Approximate values: calculated results with some random noise added.

For a F-on-O substitution adjacent to interstitial H in ferroelectric orthorhombic HfO2, the ε(0/2-) − Ev at the approximate r²SCAN level of theory is 4.5 eV.
We consider a C-on-Si substitution adjacent to a Si monovacancy in α-quartz O2Si (P3221, trigonal) (remark: the host may rearrange around C_Si–v_Si(-1); C_Si–v_Si(-2) has rearranged away from the named sites; the host may rearrange around C_Si–v_Si(-2); C_Si–v_Si(-2) may not be converged; C_Si–v_Si can rearrange into a lower defect), for which the approximate r²SCAN ε(1-/2-) − Ev is about 3.30 eV.
Evaluating the ε(1-/2-) − Ev for a C-on-B substitution adjacent to an O-on-N substitution in h-BN (P63/mmc, hexagonal) with approximate HSE gives 5.01 eV.
Density functional theory with approximate PBE0 puts the ε(0/1-) − Ev for a C-on-N substitution adjacent to a Ge-on-Si substitution in β-N4Si3 at about 2.2 eV.
In this work, the ε(0/3-) − Ev for a F-on-O substitution adjacent to a Zr-on-Hf substitution in ferroelectric orthorhombic HfO2 (remark: some electrons of F_O–Zr_Hf(-3) may be the host's own) at the approximate PBE0 level is about 5.9 eV.
With the approximate PBE0 functional, the ε(0/1-) − Ev for a Mn-on-Al substitution in AlN works out to 2.6 eV.
